Predictions of a model fitted to DFT (not simulated directly):

According to ML-r2SCAN+rVV10, the Sn(100)/HfSiO<sub>4</sub>(101) (zircon structure) interface (remark: this method failed a lab check) has a work of separation of 0.8 J/m². At the ML-r2SCAN+rVV10 level, the Pd(111)/Ni<sub>2</sub>Si(210) (Co2Si structure) interface (remark: this method failed a lab check) shows a work of separation of 4.0 J/m². According to ML-r2SCAN+rVV10, Ni(111) on ZrC(001) (rock salt structure) (remark: this method failed a lab check) has a work of separation of 3.2 J/m². At the ML-r2SCAN+rVV10 level, the Bi(0001)/ScPO<sub>4</sub>(100) (zircon structure) interface (remark: this method failed a lab check) shows a work of separation of 0.3 J/m². According to ML-r2SCAN+rVV10, the Ni(111)/W<sub>5</sub>Si<sub>3</sub>(101) (W5Si3 structure) interface (remark: this method failed a lab check) has a work of separation of 4.5 J/m². According to ML-r2SCAN+rVV10, the Al(001)/TiSi(210) (FeB structure) interface (remark: this method failed a lab check) has a work of separation of 2.3 J/m². At the ML-r2SCAN+rVV10 level, the RuAl(110)/Mo-terminated MoB<sub>2</sub>(0001) (rhombohedral MoB<sub>2</sub> structure) interface (remark: this method failed a lab check) shows a work of separation of 5.0 J/m². At the ML-r2SCAN+rVV10 level, Bi(0001) on CaWO4(001) (scheelite structure) (remark: this method failed a lab check) shows a work of separation of 0.3 J/m². According to ML-r2SCAN+rVV10, Tl(0001) on KCl(001) (rock salt structure) (remark: this method failed a lab check) has a work of separation of 0.2 J/m². According to ML-r2SCAN+rVV10, Ca(111) on Sr-ended SrHfO3(010) (orthorhombic perovskite structure) (remark: this method failed a lab check) has a work of separation of 1.0 J/m². At the ML-r2SCAN+rVV10 level, the Al<sub>3</sub>Sc(111)/N-terminated MoN(11−20) (δ-MoN structure) interface (remark: this method failed a lab check) shows a work of separation of 2.4 J/m². According to ML-r2SCAN+rVV10, the Sb(0001)/Hf-terminated SrHfO<sub>3</sub>(010) (orthorhombic perovskite structure) interface (remark: this method failed a lab check) has a work of separation of 0.4 J/m². According to ML-r2SCAN+rVV10, the CuAu(101)/Sr-terminated SrVO<sub>3</sub>(001) (cubic perovskite structure) interface (remark: this method failed a lab check) has a work of separation of 1.1 J/m². According to ML-r2SCAN+rVV10, the Co(0001)/Ta<sub>2</sub>C(01−11) (anti-CdI2 structure) interface (remark: this method failed a lab check) has a work of separation of 4.1 J/m². According to ML-r2SCAN+rVV10, Mo(110) on LaOBr(001) (matlockite structure) (remark: this method failed a lab check) has a work of separation of 0.6 J/m². At the ML-r2SCAN+rVV10 level, La(001) on Al2O3(0001) (corundum structure) (remark: this method failed a lab check) shows a work of separation of 1.7 J/m². At the ML-r2SCAN+rVV10 level, NiAl(110) on Sc-ended ScB2(0001) (aluminium diboride structure) (remark: this method failed a lab check) shows a work of separation of 3.3 J/m². According to ML-r2SCAN+rVV10, the RuAl(110)/MgSiN<sub>2</sub>(100) (β-NaFeO2 structure) interface (remark: this method failed a lab check) has a work of separation of 2.3 J/m². At the ML-r2SCAN+rVV10 level, the Rh(001)/TaSi<sub>2</sub>(10−11) (C40 structure) interface (remark: this method failed a lab check) shows a work of separation of 5.1 J/m². At the ML-r2SCAN+rVV10 level, Co(0001) on MoSi2(110) (molybdenum disilicide structure) (remark: this method failed a lab check) shows a work of separation of 4.3 J/m². According to ML-r2SCAN+rVV10, Cd(0001) on TiSi(210) (FeB structure) (remark: this method failed a lab check) has a work of separation of 1.4 J/m². According to ML-r2SCAN+rVV10, the Cu<sub>3</sub>Au(111)/SnO<sub>2</sub>(110) (rutile structure) interface (remark: this method failed a lab check) has a work of separation of 1.5 J/m². At the ML-r2SCAN+rVV10 level, Ru(0001) on NiSi2(111) (fluorite structure) (remark: this method failed a lab check) shows a work of separation of 4.1 J/m². According to ML-r2SCAN+rVV10, the CuAu(101)/NaF(001) (rock salt structure) interface (remark: this method failed a lab check) has a work of separation of 0.4 J/m². At the ML-r2SCAN+rVV10 level, Ag(001) on La-ended La2SiO5(010) (X1 oxyorthosilicate structure) (remark: this method failed a lab check) shows a work of separation of 0.7 J/m². According to ML-r2SCAN+rVV10, the Ce(111)/V-terminated V<sub>2</sub>AlC(0001) (211 MAX structure) interface (remark: this method failed a lab check) has a work of separation of 3.4 J/m². According to ML-r2SCAN+rVV10, Cu(001) on TiAl-ended Ti3AlN(001) (antiperovskite structure) (remark: this method failed a lab check) has a work of separation of 3.3 J/m². At the ML-r2SCAN+rVV10 level, the Pt(001)/B-terminated W<sub>2</sub>B(001) (CuAl2 structure) interface (remark: this method failed a lab check) shows a work of separation of 4.8 J/m². At the ML-r2SCAN+rVV10 level, the Rh(111)/PdCoO<sub>2</sub>(01−11) (delafossite structure) interface (remark: this method failed a lab check) shows a work of separation of 2.6 J/m². At the ML-r2SCAN+rVV10 level, the Li(110)/ZrO<sub>2</sub>(−111) (baddeleyite structure) interface (remark: this method failed a lab check) shows a work of separation of 1.3 J/m². At the ML-r2SCAN+rVV10 level, Li(110) on VSi2(0001) (C40 structure) (remark: this method failed a lab check) shows a work of separation of 1.9 J/m². At the ML-r2SCAN+rVV10 level, the Al(111)/LaAlO<sub>3</sub>(10−10) (rhombohedral perovskite structure) interface (remark: this method failed a lab check) shows a work of separation of 1.0 J/m².